Values estimated by a neural network for materials that may not exist

We ran ML-DFT-r2SCAN on the interface between TaSn$_{2}$ and Ge(110) and found that its interface energy is 0.8 J/m².
When Ru$_{2}$HfSc (Fm$\bar{3}$m) is calculated with ML-DFT-r2SCAN, the plasma frequency is 6.1 eV.
When the SrY$_{2}$O$_{4}$(001)/Bi$_{3}$Se$_{4}$(0001) interface is calculated with ML-r2SCAN+rVV10 (remark: this method failed a lab check), the work of separation is 0.5 J/m².
When Ag2MgHfS4 (I-42m) is calculated with ML-DFT-HSE06, the predicted band gap is 2.8 eV.
We ran an ML model of a dielectric-dependent hybrid + SOC on the β-Al$_{0.75}$In$_{0.5}$Ga$_{0.75}$O$_{3}$/β-Al$_{0.25}$Ga$_{1.75}$O$_{3}$ heterojunction on β-Al$_{1.25}$Ga$_{0.75}$O$_{3}$(001) (remark: this method failed a lab check) and found that its electron barrier from the first layer into the second is 0.3 eV.
When ZnCaAsCl (R$\bar{3}$m) is calculated with ML-r2SCAN+rVV10, the hole mass is 0.7 m_e.
When amorphous Mo70P30 oxide is calculated with ML-r2SCAN+rVV10 (remark: a learned potential made the glass), the Young's modulus is 43 GPa.
We ran ML-DFT-r2SCAN on the Pd_Sn + Sn_Pd antisite pair in SnPdBa (Pnma) (charge: 0) and found that its energy to exchange two nearby atoms is 1.3 eV.
We ran ML-r2SCAN+rVV10 on P-3m1 HfS2(0001) on Fm-3m MgO(100) (remark: this method failed a lab check) and found that its work of separation is 0.4 J/m².
When the In$_{0.4375}$Al$_{0.5625}$As$_{0.375}$P$_{0.625}$/In$_{0.3125}$Ga$_{0.6875}$P heterojunction on GaAs(001) is calculated with ML-HSE06 + SOC (remark: this method failed a lab check), the electron barrier from the first layer into the second is 0.1 eV.
We ran ML-r2SCAN+rVV10 on the Cu(110)–1L BiOCl interface and found that its unrelaxed work of separation is 0.5 J/m².
We ran ML-DFT-HSE06 on the (010) surface of Fe$_{2}$MnBaO$_{5}$ (P2$_{1}$/c) (from the bulk band edges) and found that its ionization potential is 5.4 eV.
We ran ML-HSE06 + SOC on the GaAs$_{0.25}$Sb$_{0.75}$/AlAs$_{0.4375}$P$_{0.5625}$ heterojunction on InP(110) (remark: this method failed a lab check) and found that its electron barrier from the first layer into the second is -0.2 eV.
We ran ML-r2SCAN+rVV10 on LaCoI (2L) (remark: this method failed a lab check) and found that its work of separation is 0.26 J/m².
We ran ML-DFT-r2SCAN on the (001) surface of Zn$_{2}$Al$_{3}$Mg$_{4}$La$_{6}$ (C2/m) and found that its surface energy is 0.9 J/m2.
We ran ML-r2SCAN+rVV10 on amorphous Ge11Se65Te24 (remark: a learned potential made the glass) and found that its formation energy is 0.0 eV/atom.
We ran ML-r2SCAN+U on MnMgAs$_{2}$O$_{7}$ (P2$_{1}$/c) and found that its hole mass is 22 m_e.
When Ti$_{11}$CaO$_{20}$ (P$\bar{1}$) is calculated with ML-r2SCAN+U, the formation energy is -3.3 eV/atom.
When LaHf$_{6}$Sn$_{2}$As$_{3}$Rh$_{5}$ (R$\bar{3}$m) is calculated with ML-DFT-r2SCAN, the formation energy is -1.0 eV/atom.
When ZrPdAl (P63/mmc) is calculated with ML-DFT-r2SCAN, the predicted band gap is 0.0 eV.
When migration of the Al interstitial in Al$_{4}$Au (Im$\bar{3}$m) (path: the easiest) is calculated with ML-r2SCAN on a learned potential's paths, the migration barrier is 0.3 eV.
When the (010) surface of Mo$_{2}$VNbB$_{4}$ (Amm2) is calculated with ML-DFT-r2SCAN, the work function is 4.1 eV.
We ran ML-r2SCAN and r2SCAN+rVV10 on Rb2CaP3S9 (I-4m2) and found that its static dielectric constant is 7.
We ran ML-DFT-r2SCAN on amorphous Si88Al7Mg5 oxide (remark: a learned potential made the glass) and found that its predicted gap with tail states is 5.0 eV.